crystal & space group & system & theory & remark & result \\
\hline
Ga2 Ge3 Zn1 & P6/mmm & neutral missing zinc atom (v$_\text{Zn}$), Zn-rich & ML-DFT (r2SCAN) & - & formation energy E$_f$ 0.70 eV \\
F7 Sb1 Sr1 & P$\bar{1}$ & - & ML-DFT (r2SCAN) & - & shear modulus G 18.5 GPa \\
In1 P1 Pt5 & P4/mmm & - & ML-DFT (r2SCAN) & - & ρ(300 K) 16.9 micro-ohm cm \\
Sc4Ga2O9 & P21/c & - & ML-DFT (r2SCAN) & without LO-TO splitting & highest optical phonon frequency at Γ 804 cm-1 \\
amorphous Ge36Sn60S4 & - & - & ML-r2SCAN+rVV10 & a learned potential made the glass & density (d) 5.84 g/cm3 \\
anti-K2NiF4-type Ca$_4$Bi$_2$O & - & hydrogen interstitial (H$_\text{i}$) & an ML model of the study of a defect (r2SCAN+rVV10, against HSE06's band edges) & further charges may be stable & ΔH$_f$ of the defect at E$_F$ = E$_{VBM}$ + E$_g$/2 in its most favorable growth limit 1.19 eV \\
cubic Heusler Ni$_2$MnGa & - & - & ML-DFT (r2SCAN) & without LO-TO splitting & highest optical phonon frequency at Γ 250 cm-1 \\
fcc Au(111) covered by M-LiTa$_3$O$_8$(010) & - & - & ML-r2SCAN+rVV10 & this method failed a lab check & work of separation (WoS) 0.75 J/m^2 \\